Estimates, from a fitted model

# ML-estimated volume per atom [Å³]; ML-estimated bulk modulus [GPa]
triclinic CaH5CSO7 (P-1) | 10.22 34.0
FeIO | 21.1 35.0
Be2V2O7 | 11.78 52
YbVP2H4O7 | 10.74 63
Eu2Cd2P3 | 24.1 58
TbCa3Mo2O9 | 12.84 130
Rb4P21Zn | 26.2 16.9
NaH3CI4O | 25.7 8.9